Values estimated by a neural network for known or invented materials (not first-principles results).

Compound, Space group, Method, Hole density-of-states effective mass [m₀]
TlIn(PO4)(OH), P43212, ML-DFT (r2SCAN), 7.4
TaPtCuGa, F-43m, ML-DFT (r2SCAN), 4.4
Sr2CaUO6, C222, ML-DFT (r2SCAN), 5.6
C6H13SrNO9, P21, ML-r2SCAN+rVV10, 8.4
C2H6SeSCl2, P21, ML-r2SCAN+rVV10, 6.0
Ca10Al13InO31, Imma, ML-DFT (r2SCAN), 3.72
N4H10Cl4NbS2, P21, ML-r2SCAN+rVV10, 9.2
Sc2BaSe4, C2/m, ML-r2SCAN+rVV10, 0.89
C5H5BrClN, Pca21, ML-r2SCAN+rVV10, 7.7
Cd7V3O12(SO4)(OH)3, P63mc, ML-DFT (r2SCAN), 5.1
SrPdTeO6, P312, ML-DFT (r2SCAN), 9.6
KCaIBr2, Cmcm, ML-r2SCAN+rVV10, 2.62
Sr3BiV3O12, C2/m, ML-DFT (r2SCAN), 6.7
Y4Zr3O12, P-1, ML-DFT (r2SCAN), 9.0
Al8Si3Ni5As2O27, P-1, ML-r2SCAN+U, 8.5
NiYCoWO6, P21, ML-r2SCAN+U, 9.8